Learned estimates of DFT results for materials that may not exist (not simulated directly):

ML-r2SCAN run on Ca4Ge2N (space group I41/amd), neutral N vacancy, N-rich finished: formation energy = 2.71 eV
ML-r2SCAN+rVV10 with HSE06 band edges run on P-3m1 BaMg2Bi2(0001) on P42/mnm SnO2(100), fit 2 finished: valence offset (film less substrate) = 3.74 eV
ML-r2SCAN+rVV10 run on Si2Bi2Te8Pb3 (space group P2/c, No. 13) finished: formation energy = -0.25 eV/atom
ML-r2SCAN with HSE06's shift run on amorphous Co85Hf15 oxide (remark: a learned potential made the glass; this method failed a lab check) finished: estimated Tauc gap = 3.81 eV